Surrogate-model predictions

Formula, Theory, Remark, Work of separation [J/m²]
NiSi₂ (111) with a Pt (001) overlayer, ML-r²SCAN+rVV10, "this method has passed no lab check, and failed one on pairs that react", 4.39
BiAlO₃ (112̄0) [R3c]/YAlO₃ (100) [Pnma] stack, ML-r²SCAN+rVV10, -, 3.46
Ti₃AlC (111) [Pm3̄m]/ZrTe₂ (0001) [P3̄m1] stack, ML-r²SCAN+rVV10, -, 1.56
Pm-3m HoTl(111) on Ibam SiS2(100), ML-r²SCAN+rVV10, this method failed a lab check: work of separation, 1.84
IrGe₄ (101̄1) [P3₁21]/Cu₂GeS₃ (010) [Cc] stack, ML-r²SCAN+rVV10, this method failed a lab check: work of separation, 0.95
TaN (112̄0) [P6̄m2]/MoP (101̄0) [P6̄m2] stack, ML-r²SCAN+rVV10, -, 2.9
P4/mmm FeNi(001) on P4/mmm PdHg(110), ML-r²SCAN+rVV10, -, 2.9
Pt₂Si (100) [I4/mmm]/LaCu₂ (101̄1) [P6/mmm] stack, ML-r²SCAN+rVV10, -, 2.95
YSi (001) [Cmcm]/NbBO₄ (100) [I4₁/amd] stack, ML-r²SCAN+rVV10, this method failed a lab check: work of separation, 2.19
Tb (0001) [P6₃/mmc]/SrS (100) [Fm3̄m] stack, ML-r²SCAN+rVV10, this method failed a lab check: work of separation, 0.8
FePt (001) [P4/mmm]/LaP (100) [Fm3̄m] stack, ML-r²SCAN+rVV10, this method failed a lab check: work of separation, 2.42
Pm-3m YMg(100) on Fd-3m PrPt2(110), ML-r²SCAN+rVV10, -, 3.49